Values estimated by a neural network for known or invented materials (not calculations)

A Zn-on-Ge antisite in ZnAg2GeTe4 (I-4) (at the defect's most favorable μ limit) was studied in ML-r2SCAN+rVV10 with HSE06 band edges (remark: further charges may be stable), where its formation energy with Fermi level in mid gap equals 0.75 eV. Within ML-r2SCAN with HSE06 band edges, Cu at an interstitial site in SrBa3O4 (Cmmm) (at the defect's most favorable μ limit) (remark: further charges may be stable) is found to have a formation energy with Fermi level in mid gap of 1.84 eV. Mn-site Fe in MnBi12O20 (I23) was studied in an ML model of the study of a defect (r2SCAN, against HSE06's band edges) (remark: further charges may be stable), where its defect's formation energy in mid-gap, under the growth that favours it equals 0.03 eV. Te-site C in NaKTe (Pnma) (at the defect's most favorable μ limit) was studied in ML-r2SCAN+rVV10 with HSE06 band edges (remark: further charges may be stable), where its formation energy with Fermi level in mid gap equals 3.96 eV. Within ML-r2SCAN with HSE06 band edges, O-site N in lanthanum vanadate (I4_1/amd) (at the defect's most favorable μ limit) (remark: further charges may be stable) is found to have a formation energy with Fermi level in mid gap of 2.80 eV. Within an ML model of the study of a defect (r2SCAN, against HSE06's band edges), Co on C's site in MgAl2C2 (P-3m1) (remark: further charges may be stable) is found to have a defect's formation energy in mid-gap, under the growth that favours it of 3.20 eV. Within ML-r2SCAN with HSE06 band edges, N on O's site in CuNb3O8 (P21/c) (in the growth that favours it most) (remark: further charges may be stable) is found to have a formation energy with Fermi level in mid gap of 2.89 eV. The Li vacancy in CaLi4P2 (R-3m) (at the defect's most favorable μ limit) was studied in ML-r2SCAN with HSE06 band edges (remark: further charges may be stable), where its formation energy with Fermi level in mid gap equals 0.31 eV. O on P's site in BaP3 (C2/m) (in the growth that favours it most) was studied in ML-r2SCAN+rVV10 with HSE06 band edges (remark: further charges may be stable), where its formation energy with Fermi level in mid gap equals 2.19 eV. Within ML-r2SCAN with HSE06 band edges, Y-site Nd in YAgS2 (C2/c) (at the defect's most favorable μ limit) (remark: further charges may be stable) is found to have a formation energy with Fermi level in mid gap of 0.14 eV. Within an ML model of the study of a defect (r2SCAN, against HSE06's band edges), O-site B in La2NaSbO6 (R-3) (remark: further charges may be stable) is found to have a defect's formation energy in mid-gap, under the growth that favours it of 5.23 eV. Interstitial W in tricalcium tungstate (R-3) (at the defect's most favorable μ limit) was studied in ML-r2SCAN with HSE06 band edges (remark: further charges may be stable), where its formation energy with Fermi level in mid gap equals 1.37 eV. Within an ML model of the study of a defect (r2SCAN+rVV10, against HSE06's band edges), Te-site I in Ga2Ag2Te3S (C2) (remark: further charges may be stable) is found to have a defect's formation energy in mid-gap, under the growth that favours it of 1.09 eV. Sr on Si's site in Li2SrSiTe4 (Pnma) (in the growth that favours it most) was studied in ML-r2SCAN+rVV10 with HSE06 band edges (remark: further charges may be stable), where its formation energy with Fermi level in mid gap equals 2.36 eV. Au at an interstitial site in magnesium gallate (Fd-3m) was studied in an ML model of the study of a defect (r2SCAN, against HSE06's band edges) (remark: further charges may be stable), where its defect's formation energy in mid-gap, under the growth that favours it equals 5.28 eV. Within ML-r2SCAN+rVV10 with HSE06 band edges, an Al-on-Cu antisite in AlHg2CuSe4 (I-4) (at the defect's most favorable μ limit) (remark: further charges may be stable) is found to have a formation energy with Fermi level in mid gap of 0.03 eV. S vacancy in Cu2HgTiTe3S (Cm) (in the growth that favours it most) was studied in ML-r2SCAN+rVV10 with HSE06 band edges (remark: further charges may be stable), where its formation energy with Fermi level in mid gap equals 1.63 eV. B-site Si in NaB3 (P4/mbm) was studied in an ML model of the study of a defect (r2SCAN, against HSE06's band edges) (remark: further charges may be stable), where its defect's formation energy in mid-gap, under the growth that favours it equals 2.22 eV. Sb on Ge's site in Mg2GeS4 (Pnma) (in the growth that favours it most) was studied in ML-r2SCAN with HSE06 band edges (remark: further charges may be stable), where its formation energy with Fermi level in mid gap equals 0.97 eV. Within ML-r2SCAN with HSE06 band edges, In-site Mn in PaInNiS3 (Cmcm) (at the defect's most favorable μ limit) (remark: further charges may be stable) is found to have a formation energy with Fermi level in mid gap of 0.86 eV. Ta-site Ti in TaCu3Se2S2 (Pmn2_1) was studied in an ML model of the study of a defect (r2SCAN, against HSE06's band edges) (remark: further charges may be stable), where its defect's formation energy in mid-gap, under the growth that favours it equals -0.18 eV. S-site Cl in zinc sulfide (Pnma) was studied in an ML model of the study of a defect (r2SCAN+rVV10, against HSE06's band edges) (remark: further charges may be stable), where its defect's formation energy in mid-gap, under the growth that favours it equals 0.25 eV. Within ML-r2SCAN+rVV10 with HSE06 band edges, Sr-site Li in strontium selenide (Fm-3m) (at the defect's most favorable μ limit) (remark: further charges may be stable) is found to have a formation energy with Fermi level in mid gap of 0.34 eV. Within ML-r2SCAN+rVV10 with HSE06 band edges, the P vacancy in CuSc3P2S11 (I4mm) (at the defect's most favorable μ limit) (remark: further charges may be stable) is found to have a formation energy with Fermi level in mid gap of 1.98 eV.